Calculated results with some random noise added

monoclinic HfO2 in P21/c, F–Sr defect pair (F(O)–Sr(Hf))
functional: approximate HSE06
remark: the host may rearrange around F_O–Sr_Hf(+2); a lower state of F_O–Sr_Hf(+2) may be missing; the host may rearrange around Sr_Hf(+1)
binding energy (positive if they attract) (F_O(+1) + Sr_Hf(+1) → F_O–Sr_Hf(+2)): 0.87 eV

hexagonal GeO2, P–Si defect pair (P(Ge)–Si(Ge))
functional: approximate HSE06
remark: P_Ge–Si_Ge(-1) has rearranged away from the named sites; the host may rearrange around P_Ge–Si_Ge(-1)
transition level above valence band (+1/-1): 5.85 eV

wurtzite AlN, O–Si defect pair (O(N)–Si(Al))
functional: approximate HSE06
remark: at or just beyond a band edge in HSE06
transition level above valence band (-1/-2): 6.23 eV

monoclinic ZrO2 in P21/c, Ti–F defect pair (Ti(Zr)–F(i))
functional: approximate HSE06
remark: the host may rearrange around Ti_Zr–F_i(0); Ti_Zr–F_i can rearrange into a lower defect; the host may rearrange around F_i(0); F_i can rearrange into a lower defect
binding energy (positive if they attract) (Ti_Zr(0) + F_i(0) → Ti_Zr–F_i(0)): 0.33 eV

quartz (SiO2) in P3221, B–Li defect pair (B(Si)–Li(i))
functional: approximate HSE06
transition level above valence band (+1/0): 1.23 eV

4H-SiC, Be–P defect pair (Be(Si)–P(C))
functional: approximate HSE06
transition level above valence band (+1/0): -0.17 eV

monoclinic Ga2O3, Be–In defect pair (Be(Ga)–In(Ga))
functional: approximate HSE06
binding energy (positive if they attract) (Be_Ga(-1) + In_Ga(0) → Be_Ga–In_Ga(-1)): -0.12 eV

hexagonal GaN, C–Sc defect pair (C(Ga)–Sc(Ga))
functional: approximate HSE06
binding energy (positive if they attract) (between neutral defects): 0.03 eV

diamond cubic Si, Bi–Sn defect pair (Bi(Si)–Sn(Si))
functional: approximate HSE06
binding energy (positive if they attract) (between neutral defects): 0.14 eV

rutile SnO2 in P42/mnm, F–vacancy defect pair (F(O)–V(Sn))
functional: approximate HSE06
remark: the host may rearrange around F_O–v_Sn(+1); F_O–v_Sn can rearrange into a lower defect; v_Sn(0) can rearrange into a lower defect; the host may rearrange around v_Sn(0); v_Sn can rearrange into a lower defect
binding energy (positive if they attract) (Fermi level at mid-gap): 1.96 eV

HfZrO4 in Pc, F on O's site next to La on Zr's site, an ordered alloy
functional: approximate HSE06
transition level above valence band (+1/0): 0.87 eV

BN in P63/mmc, Ta migration by the interstitial mechanism, hexagonal, charge +2, unpaired electrons: 3
functional: approximate r2SCAN
migration barrier (within the (0 0 1) plane): 1.26 eV

cubic Y2O3 in Ia-3, Ge on Y's site next to a vacancy of O
functional: approximate HSE06
binding energy (positive if they attract) (Ge_Y(-1) + v_O(0) → Ge_Y–v_O(-1)): 0.82 eV

θ-Al2O3 in C2/m, interstitial Br (Br(i)) diffusion, singly positive
functional: approximate r2SCAN
migration barrier (along [0 1 0]): 0.1 eV

zinc-blende SiGe in F-43m, H–O defect pair (H(i)–O(i)), long-range-ordered alloy
functional: approximate HSE06
binding energy (positive if they attract) (between neutral defects): 0.31 eV

zinc-blende GaAs, In–O defect pair (In(Ga)–O(As))
functional: approximate HSE06
transition level above valence band (+1/-1): 0.9 eV

wurtzite ZnO in P63mc, Ag–Si defect pair (Ag(Zn)–Si(Zn))
functional: approximate HSE06
binding energy (positive if they attract) (between neutral defects): 2.45 eV

rutile TiO2 in P42/mnm, Nb on Ti's site next to a vacancy of Ti
functional: approximate HSE06
remark: sensitive to the host's soft mode; the host may rearrange around Nb_Ti–v_Ti(+1); the host may rearrange around v_Ti(0)
binding energy (positive if they attract) (Nb_Ti(+1) + v_Ti(0) → Nb_Ti–v_Ti(+1)): 0.22 eV

HfSiO4 in I41/amd, La on Hf's site
functional: approximate HSE06
transition level above valence band (+1/0): 0.92 eV

B1 MgO, Ga–vacancy defect pair (Ga(Mg)–V(Mg))
functional: approximate HSE06
binding energy (positive if they attract) (Ga_Mg(+1) + v_Mg(-1) → Ga_Mg–v_Mg(0)): 0.94 eV